Np(SeO3)2 (P21/c)
functional: ML-r2SCAN meta-GGA
high-frequency dielectric constant: 4.14

BiNbO5 (P31)
functional: ML-HSE06 hybrid DFT
high-frequency dielectric constant: 5.06

Eu on GaAs(001)
functional: ML-r2SCAN meta-GGA
interfacial energy σ: -3.15 J/m²

Nb4Te3Pt9C6 (P21/c)
functional: ML-r2SCAN+rVV10
plasma energy ħω_p: 2.82 eV

RbTl3UO5 (Cm)
functional: ML-r2SCAN meta-GGA
B0: 33.5 GPa

melt-quenched amorphous Si0.82Y0.18Ox
functional: ML-r2SCAN meta-GGA
remark: a learned potential made the glass
estimated bandgap energy with band tails included: 4.84 eV

Li(110) on La2SiO5(100) (X1 oxyorthosilicate structure)
functional: ML-r2SCAN+rVV10
remark: this method failed a lab check
interfacial cleavage energy: 1.06 J/m²

Ca3MgTe4 (Pm-3m), interstitial Mg
functional: ML-r2SCAN+rVV10 with HSE06 band edges
remark: further charges may be stable
(+/0) defect level above the top of the valence band: 1.45 eV

Fm-3m Ag(100) on I4/mmm TiAl3(001)
functional: ML-r2SCAN+rVV10
remark: this method failed a lab check
work of separation (WoS): 2.71 J/m²

ZrNi on an InAlP2(001) substrate
functional: ML-r2SCAN meta-GGA
interfacial energy σ: -0.57 J/m²

PtGa5 (F-43m)
functional: ML-r2SCAN meta-GGA
E_form: -0.25 eV atom⁻¹

interface between Al(111) and PtSi(210)
functional: ML-r2SCAN+rVV10
remark: this method failed a lab check
interfacial cleavage energy: 2.12 J/m²